Neural-network predictions for real and hypothetical materials (not simulated directly)

We ran ML-hybrid DFT (HSE06) on Tl₃AlN₄ (No. 15) and found that its optical dielectric constant is 9.3.

We ran ML-DFT (r2SCAN) on LaCu₃B₂Te₄S₂ (No. 186) and found that its optical dielectric constant is 9.1.

We ran ML-r2SCAN and r2SCAN+rVV10 on Pb(H₂CaN₄)₂·2H₂O (No. 14) and found that its optical dielectric constant is 3.36.

We ran ML-DFT (r2SCAN) on GaV₃O₉ (No. 15) and found that its optical dielectric constant is 3.85.

When Co2Re3O8 (Pmn21) is calculated with ML-r2SCAN+U and PBEsol+U, the optical dielectric constant is 9.0.

We ran ML-DFT (r2SCAN) on FeP₂ (iron diphosphide) (No. 14) and found that its optical dielectric constant is 19.4.

When KNd₂VO₆ (No. 12) is calculated with ML-DFT (r2SCAN), the optical dielectric constant is 3.82.

We ran ML-HSE06, on the structure from r2SCAN on Ag₂CdSiSeS₃ (No. 31) and found that its optical dielectric constant is 5.58.

We ran ML-hybrid DFT (HSE06) on MnNi₂F₆ (No. 136) and found that its optical dielectric constant is 2.40.

When Na2Ni(SO4)2·2H2O (P-1) is calculated with ML-r2SCAN+U and HSE06, the optical dielectric constant is 2.43.

When Na₅FeO₄ (No. 61) is calculated with ML-r2SCAN0, the optical dielectric constant is 2.68.

When Ni₂GeTiO₆ (No. 146) is calculated with ML-r2SCAN+U and HSE06, the optical dielectric constant is 4.78.

When PbLa₂Te₄ (No. 122) is calculated with ML-hybrid DFT (HSE06), the optical dielectric constant is 12.2.

When MgSnP₂ (No. 55) is calculated with ML-r2SCAN and r2SCAN+rVV10, the optical dielectric constant is 8.1.

We ran ML-hybrid DFT (HSE06) on Rb₂Ba₃I₂Br₆ (No. 12) and found that its optical dielectric constant is 2.77.

When SrPt (No. 225) is calculated with ML-hybrid DFT (HSE06), the optical dielectric constant is 11.9.

We ran ML-hybrid DFT (HSE06) on CaZnO₂ (No. 63) and found that its optical dielectric constant is 3.59.

We ran ML-hybrid DFT (HSE06) on AgAlCr₄S₈ (No. 216) and found that its optical dielectric constant is 7.59.

When GeSP (No. 4) is calculated with ML-hybrid DFT (HSE06), the optical dielectric constant is 7.13.

When YInV₂O₈ (No. 119) is calculated with ML-hybrid DFT (HSE06), the optical dielectric constant is 4.05.

When VSI₃ (No. 5) is calculated with ML-hybrid DFT (HSE06), the optical dielectric constant is 5.69.

We ran ML-hybrid DFT (HSE06) on Cu2Sn3HgSe3O16 (P21/c) and found that its optical dielectric constant is 3.55.

We ran ML-r2SCAN+U and HSE06 on Li₆VCo₃F₁₆ (No. 5) and found that its optical dielectric constant is 2.20.

When Na₂SbB₃O₈ (No. 14) is calculated with ML-DFT (r2SCAN), the optical dielectric constant is 2.67.